Machine-learning estimates, not calculations

crystal	system	method	result
Y2O3	+1 state of B in interstitial configuration, bixbyite	estimated r2SCAN	activation energy for migration 1.58 eV
4H-SiC	mobile interstitial P in the 0 charge state	ML-estimated HSE06	migration barrier 1.65 eV
GeO2	interstitially diffusing W in the +2 charge state, rutile	ML-estimated HSE06	hopping barrier for long-range diffusion 2.08 eV